Properties predicted by machine learning for real and hypothetical materials (not simulated directly).

We ran ML-r2SCAN meta-GGA on monoclinic Gd2MoO5 (gadolinium molybdenum oxide) (space group P21/c) and found that its static dielectric constant ε_0 is 24.7. When scheelite-type LaAsO4 is calculated with ML-r2SCAN+U and HSE06, the static dielectric constant ε_0 is 14.1. When orthorhombic MgAs2 (magnesium arsenide) (space group Pna21) is calculated with ML-r2SCANh, the static dielectric constant ε_0 is 9.4. When monoclinic Cs10Ge4Ir2O17 (space group C2/c) is calculated with ML-r2SCAN meta-GGA, the static dielectric constant ε_0 is 9.6.